Formula & Symmetry & Theory & Interband ε2 (2 eV) \\
\hline
Cd$_3$Ti$_{12}$Sb$_5$P & Pm, No. 6 & ML-r²SCAN & 16.8 \\